Estimates, from a fitted model

ML-estimated lattice constant a [nm]
tetragonal PbZr0.1Ti0.9O3 (P4mm) = 0.3841
tetragonal CsBaP (P4/nmm) = 0.5802
CdSnSb2 (I-42d) = 0.657
Zn0.01Cd0.99S (P63mc) = 0.4109
hexagonal Ca8.04Ni5.96P7 (P-6) = 0.692
GdMo0.93Ge0.6Si2.4 (P63/mmc) = 0.688
cubic Li13P4N10F3 (Fm-3m) = 0.759
tetragonal Tl2CoBr4 (P4/mmm) = 0.667
cubic KTiCrSe4 (Fd-3m) = 0.992
tetragonal CaNi2P2O8 (I41/acd) = 0.843
tetragonal SnBiLi (I4/mcm) = 0.5531
tetragonal Ce0.8In0.2ZnSbO (P4/nmm) = 0.4235
AuYGa4 (P-6m2) = 0.4457
cubic Ni0.08Au0.92 (Fm-3m) = 0.764
tetragonal Na2Hg(GeSe3)2 (I4/mcm) = 0.802
tetragonal Ti5Ni0.76Sb2.24 (I4/mcm) = 0.945
cubic Cu2ZnNiO4 (Fm-3m) = 0.4564
tetragonal ErV2P4 (I4/mmm) = 0.793
cubic La3ScTe (Pm-3m) = 0.4689
Cd3AsSe4Br (P63mc) = 0.765
trigonal Ba4Mn2CoO9 (P321) = 0.848
Cr2S (P63/mmc) = 0.3616
hexagonal Ba5Mn5Tl (P-6m2) = 0.761
Sr5PrRh (P4/mmm) = 0.848
hexagonal Tc3W (P63/mmc) = 0.4114
tetragonal Cs(FeP)2 (I4/mmm) = 0.3773
tetragonal CeGeSbO (P4/nmm) = 0.4213
AlAg8.9K0.1Se6 (P213) = 1.132
trigonal NaLaFeSb6C6 (P-31c) = 0.823
cubic BaHfF6 (Fm-3m) = 0.799
rhombohedral HgPtF6 (R-3) = 0.5233
tetragonal CeSnRh2 (I41/amd) = 0.5450